Machine-learning estimates, not calculations

According to ML-predicted r2SCAN+rVV10, Pnna BiTaO4(010) on R-3c AlF3(0001) has a work of separation of 0.54 J/m². According to ML-predicted r2SCAN+rVV10, the Ru4Si3(001)/ε-GaSe(0001) interface (remark: this method failed a lab check: work of separation) has a work of separation of 0.75 J/m². According to ML-predicted r2SCAN+rVV10, the Ga2AsP(001) [zincblende (100)]/La4Ti3O12(10-14) interface has a work of separation of 1.35 J/m². According to ML-predicted r2SCAN+rVV10, the Rh2P(100)/Co2FeAl(100) interface has a work of separation of 5.53 J/m². At the ML-predicted r2SCAN+rVV10 level, the NbSe2(0001)/NbSi2(0001) interface shows a work of separation of 1.35 J/m². According to ML-predicted r2SCAN+rVV10, the VIr3(100)/LaSeF(10-10) interface (remark: this method failed a lab check: work of separation) has a work of separation of 0.99 J/m². According to ML-predicted r2SCAN+rVV10, the Ru2B3(10-11)/TlBr(110) interface (remark: this method failed a lab check: work of separation) has a work of separation of 0.82 J/m². According to ML-predicted r2SCAN+rVV10, the PdCoO2(01-15)/PbO(100) interface (remark: this method failed a lab check: work of separation) has a work of separation of 1.03 J/m². According to ML-predicted r2SCAN+rVV10, the RuSi(110)/TlBr(110) interface has a work of separation of 0.81 J/m². At the ML-predicted r2SCAN+rVV10 level, In(101) on Si3N4(10−10) (α-silicon nitride structure) (remark: this method failed its lab check) shows a work of separation of 1.52 J/m². At the ML-predicted r2SCAN+rVV10 level, the TmAu(100)/K3OI(100) interface (remark: this method failed a lab check: work of separation) shows a work of separation of 1.3 J/m². According to ML-predicted r2SCAN+rVV10, the cubic TaN(100)/Ni3Se2(01-12) interface has a work of separation of 1 J/m². At the ML-predicted r2SCAN+rVV10 level, Pm-3m YZn(100) on P63/mmc V2AlC(0001) shows a work of separation of 3.76 J/m². According to ML-predicted r2SCAN+rVV10, the FeSn(0001)/BaPd(010) interface has a work of separation of 1.64 J/m². At the ML-predicted r2SCAN+rVV10 level, the NiB(010)/RbBr(100) interface (remark: this method failed a lab check: work of separation) shows a work of separation of 0.37 J/m². According to ML-predicted r2SCAN+rVV10, the NiAl(110)/Ta2Se3(10-1) interface has a work of separation of 0.74 J/m². At the ML-predicted r2SCAN+rVV10 level, P-3m1 ZrTe2(0001) on I4/mmm TaNi2(110) shows a work of separation of 1.57 J/m². According to ML-predicted r2SCAN+rVV10, the Ru(10-11)/CuAu(101) interface has a work of separation of 3.91 J/m². At the ML-predicted r2SCAN+rVV10 level, the Mo2C(010)/CaSb2O6(11-20) interface (remark: this method failed a lab check: work of separation) shows a work of separation of 3.98 J/m². According to ML-predicted r2SCAN+rVV10, P42/mnm RuO2(100) on Pnnm Pd2B(110) has a work of separation of 1.96 J/m². According to ML-predicted r2SCAN+rVV10, the Mo2N(001)/Re(0001) interface has a work of separation of 4.23 J/m². According to ML-predicted r2SCAN+rVV10, the RuAl(100)/MgAl2O4(100) interface (remark: this method failed a lab check: work of separation) has a work of separation of 2.38 J/m². At the ML-predicted r2SCAN+rVV10 level, Zr-terminated 211 MAX-structured Zr2SnC(0001) with an Ir(111) overlayer (remark: this method has passed no lab check, and failed one on pairs that react) shows a work of separation of 5.63 J/m². According to ML-predicted r2SCAN+rVV10, the WC(10-10)/ZnSnAs2(110) interface (remark: this method failed a lab check: work of separation) has a work of separation of 1.64 J/m². According to ML-predicted r2SCAN+rVV10, the VB(010)/MgSb2O6(100) interface (remark: this method failed a lab check: work of separation) has a work of separation of 3.98 J/m². At the ML-predicted r2SCAN+rVV10 level, the Ta3B2(110)/Pd2Si(10-10) interface shows a work of separation of 4.35 J/m². According to ML-predicted r2SCAN+rVV10, the Cu3Al(100)/Be2C(111) interface (remark: this method failed a lab check: work of separation) has a work of separation of 1.33 J/m². At the ML-predicted r2SCAN+rVV10 level, the Ca(100)/WS2(0001) interface (remark: this method failed a lab check: work of separation) shows a work of separation of 1.19 J/m². At the ML-predicted r2SCAN+rVV10 level, Fm-3m Cu(110) on P6/mmm NdGa2(10-12) shows a work of separation of 2.63 J/m². At the ML-predicted r2SCAN+rVV10 level, Ru(0001) on RuSi(110) (caesium chloride structure) (remark: this method has passed no lab check, and failed one on pairs that react) shows a work of separation of 4.81 J/m². At the ML-predicted r2SCAN+rVV10 level, the Ta4AlC3(0001)/LuRh2(100) interface shows a work of separation of 4.55 J/m². At the ML-predicted r2SCAN+rVV10 level, the V3B2(201)/LaH2(110) interface shows a work of separation of 2.27 J/m².